compound & space group & system & method & remark & result \\
\hline
ZrMn$_3$K$_4$O$_2$Br$_{10}$ & P4/mmm, No. 123 & - & ML-PBEsol+U & - & static ε$_r$ 14 \\
Ti-Si-La-Hf-O glass (cation ratio Ti:Si:La:Hf = 57:24:15:4) & - & - & ML-r2SCAN with HSE06's shift & a learned potential made the glass; this method failed a lab check & estimated Tauc-plot optical bandgap 4.3 eV \\
C13H16N4O5 & Cc & - & ML-r2SCAN+rVV10 & - & electron effective mass 10 mₑ \\
monolayer PbI2 on HfSiS & - & - & ML-r2SCAN+rVV10 & - & work of adhesion W$_{adh}$ for rigid separation 0.2 J/m2 \\
Ni$_2$AlMgBaSb$_3$ & P$\bar{4}$m2, No. 115 & - & ML-DFT (r2SCAN) & - & estimated energy band gap 0.0 eV \\
Al$_2$HgSe$_4$ & R$\bar{3}$m, No. 166 & Li$_{Hg}$, in the growth that favours it most & ML-r2SCAN+rVV10 with HSE06 band edges & further charges may be stable & formation energy ΔE$_f$ with the Fermi level at the center of the bandgap 0.3 eV \\
amorphous Fe42Ta41Al17 oxide & - & - & ML-DFT (r2SCAN) & a learned potential made the glass & ε(0) 15 \\
RbAgGeF6 & P312 & - & ML-hybrid DFT (HSE06) & - & estimated energy band gap 5.0 eV \\